Estimated by a model fitted to DFT

| Crystal | Theory | Remark | Work of separation [J m⁻²] |
|---|---|---|---|
| film of bcc Cr(110) on cubic ZrRu(110) | ML-estimated r2SCAN+rVV10 | - | 4.19 |
| film of cubic HoTe(100) on cubic ZnSe(110) | ML-estimated r2SCAN+rVV10 | this method failed a lab check: work of separation | 0.59 |
| film of monoclinic AlNbO₄(20-1) on rhombohedral KPrO₂(10-14) | ML-estimated r2SCAN+rVV10 | - | 0.79 |
| film of cubic CsBr(110) on tetragonal AgAlS₂(101) | ML-estimated r2SCAN+rVV10 | - | 0.54 |
| film of cubic TiW(100) [bcc (100)] on monoclinic Pt₃Si(110) | ML-estimated r2SCAN+rVV10 | - | 4.96 |
| CuZn(110)/MnP-type NiGe(011) interface | ML-estimated r2SCAN+rVV10 | this method has passed no lab check, and failed one on pairs that react | 2.34 |
| film of tetragonal Sn(101) on tetragonal FePt(001) | ML-estimated r2SCAN+rVV10 | - | 3.31 |
| film of tetragonal TiAl₃(001) on cubic CaO(100) | ML-estimated r2SCAN+rVV10 | this method failed a lab check: work of separation | 0.82 |
| film of CsCl-type SmRh(100) on β-Mo₂N(001) | ML-estimated r2SCAN+rVV10 | - | 3.85 |
| Al₃Sc(111)/rock salt-type VC(001) interface | ML-estimated r2SCAN+rVV10 | this method has passed no lab check, and failed one on pairs that react | 2.25 |
| CuAu(101)/rhombohedral trifluoride-type AlF₃(11−20) interface | ML-estimated r2SCAN+rVV10 | this method failed a lab check: a work of adhesion's change between two substrates | 0.31 |
| I4/mmm TiH2(101) on I4/mcm CoSn2(100) | ML-estimated r2SCAN+rVV10 | - | 1.43 |
| film of L12 NbIr₃(110) on D022 NbGa₃(001) | ML-estimated r2SCAN+rVV10 | - | 4.69 |
| film of monoclinic Ta₂Se₃(10-1) on cubic GaAs(110) | ML-estimated r2SCAN+rVV10 | this method failed a lab check: work of separation | 0.33 |
| film of rhombohedral BaNiF₆(10-10) on cubic MgTe₂(100) | ML-estimated r2SCAN+rVV10 | - | 0.99 |
| V(110)/ruthenium diboride-type OsB₂(210) interface | ML-estimated r2SCAN+rVV10 | this method has passed no lab check, and failed one on pairs that react | 5.22 |